ML estimates for known or invented materials

Crystal  Symmetry  Case  Method  Remark  Result
orthorhombic dinickel germanide (Ni2Ge)  #62  (101)-oriented surface  an ML model of the study of adsorption in HSE06 (starting from r2SCAN's structures)  -  adsorption energy of H by HSE06 -0.6 eV
Cs4MgP  P4/nmm  (102) surface  ML-DFT (r2SCAN)  -  work function 1.9 eV
rhombohedral Zn2Zr3O8(20-25) surface  #166  -  ML-DFT (r2SCAN)  -  surface energy 0.9 J/m²
cubic Nb2MoRu(110) surface  #225  -  an ML model of the study of adsorption in HSE06 (starting from r2SCAN's structures)  -  adsorption energy of H by HSE06 -1.0 eV
junction between Al0.875Ga0.125As0.1875P0.8125 and Al0.9375Ga0.0625As0.3125P0.6875 (substrate: GaAs0.125P0.875(001))  -  -  ML-HSE06 with spin–orbit coupling  this method failed a lab check  electron barrier from the first layer into the second 0.0 eV
tetragonal RaZnAsH  #129  -  ML-DFT (r2SCAN)  -  electronic permittivity by r2SCAN 9
tetragonal BeMn2F6  #142  -  ML-r2SCAN+U  -  hole mass 16 m_e
tetragonal Hg4BeSe5  #82  H_i defect  ML-r2SCAN+rVV10 with HSE06 band edges  further charges may be stable  transition level above valence band (+1/0) 0.6 eV
MnCu3Bi16Au4  C2/m  -  ML-DFT (r2SCAN)  -  bulk modulus 58 GPa
Hf3FePd12  P4/mmm  -  ML-DFT (r2SCAN)  -  plasma frequency 2.7 eV
platinum (Pt)  -  dilute limit of Sn doping  ML-DFT (r2SCAN)  -  heat of solution from its element -1.4 eV
monoclinic LaMoO5  #14  -  ML-DFT (r2SCAN)  -  hole mass 14 m_e